Surrogate-model predictions

TmTl(111)/hexagonal C(0001) junction by ML-r²SCAN+rVV10 → separation work 1.05 J m⁻²
YPd3(100)/SrPd2(111) junction by ML-r²SCAN+rVV10 → separation work 2.33 J m⁻²
SrSn(010)/tetragonal BaTiO3(110) junction by ML-r²SCAN+rVV10 (remark: this method failed a lab check: work of separation) → separation work 0.88 J m⁻²
Pm-3m HoHg(100) on Fm-3m YH2(111) by ML-r²SCAN+rVV10 → separation work 1.68 J m⁻²
La(001) on VC(001) (rock salt structure) by ML-r²SCAN+rVV10 (remark: this method has passed no lab check, and failed one on pairs that react) → ideal work of separation (W_sep) 2.34 J m⁻²
ScSi(010)/CaSO4(100) junction by ML-r²SCAN+rVV10 (remark: this method failed a lab check: work of separation) → separation work 0.66 J m⁻²
Pmmn Cu3Al(100) on P63/mmc Be(10-11) by ML-r²SCAN+rVV10 → separation work 3.06 J m⁻²
Fd-3m HfMo2(100) on Fm-3m Pt(110) by ML-r²SCAN+rVV10 → separation work 6.66 J m⁻²
I4/mmm Y2BiO2(103) on Im-3m Fe(100) by ML-r²SCAN+rVV10 → separation work 2.05 J m⁻²
Al(110)/Nb5Se4(110) junction by ML-r²SCAN+rVV10 → separation work 1.19 J m⁻²
Pd2B(101)/Sr3SnO(110) junction by ML-r²SCAN+rVV10 → separation work 1.85 J m⁻²
TiSi2(021) (Cmcm)/Sc2Si2O7(110) junction by ML-r²SCAN+rVV10 (remark: this method failed a lab check: work of separation) → separation work 0.64 J m⁻²
CuInO2(01-12)/CuGaTe2(110) junction by ML-r²SCAN+rVV10 → separation work 0.9 J m⁻²
I41md NbP(001) on Pnma ZrGe(001) by ML-r²SCAN+rVV10 → separation work 3.39 J m⁻²
Cmcm VB(111) on I4/mmm La2O2Te(101) by ML-r²SCAN+rVV10 (remark: this method failed a lab check: work of separation) → separation work 1.02 J m⁻²
Hf(10-11)/YOF(0001) junction by ML-r²SCAN+rVV10 (remark: this method failed a lab check: work of separation) → separation work 0.93 J m⁻²